At the ML-r2SCAN with hybrid band edges level, an a-Mg0.7Si0.3N1.65 gate dielectric on 4H-SiC (remark: a learned potential made the glass; this method failed a lab check) shows a ΔE_c (barrier for electrons) of 0.22 eV.
According to ML-r2SCAN, MgY4C5O17 [P21/m, no. 11] (remark: without LO-TO splitting) has a highest optical phonon frequency at Γ of 1560 cm-1.
According to ML-r2SCAN, La2Rh4Ge3P [P-4m2, no. 115] has a plasma frequency ω_p of 3.57 eV.
According to ML-r2SCAN, a film of crystalline Zr3Hf on a-Al2O3, with 2 O/nm² at the interface (remark: a learned potential made the glass) has a W_sep (unrelaxed) of 3.37 J m-2.
At the ML-r2SCAN+rVV10 with HSE06 band edges level, a film of α-AlAsO4(0001) on TiO2(100) [P42/mnm] shows a band offset VBM(AlAsO4) − VBM(TiO2) of -1.06 eV.
At the ML model of a dielectric-dependent hybrid + SOC level, a Ba0.5Pb0.5HfO3/PbSnO3 heterostructure on Sr0.5Pb0.5Hf0.75Sn0.25O3(001) (remark: this method failed a lab check) shows a band offset CBM(PbSnO3) − CBM(Ba0.5Pb0.5HfO3) of -1.31 eV.
According to ML-r2SCAN+rVV10, amorphous titanium barium aluminum oxynitride (Ti0.76Ba0.14Al0.1O1.272N0.359) (remark: a learned potential made the glass) has a formation energy of -2.95 eV atom⁻¹.
At the ML-r2SCAN level, MnIn2Zr2S6 [C2/m, no. 12] shows a hole mass of 0.45 m_0.
According to ML-r2SCAN with hybrid band edges, an a-Lu0.6Sc0.4O1.5 gate dielectric on Si (remark: a learned potential made the glass; this method failed a lab check) has a ΔE_c (barrier for electrons) of 1.77 eV.
At the ML-r2SCAN level, Si2PNI2 [P3, no. 143] shows a modulus of rigidity of 10.7 GPa.
According to ML-r2SCAN+rVV10, K2RbZnCd3Pd2Cl15 [C2/c, no. 15] has a predicted E_gap of 1.75 eV.
According to ML-RPBE, the (110) surface plane of Zn3MoO5 [P1, no. 1] has an E_ads(O) from RPBE of 0.49 eV.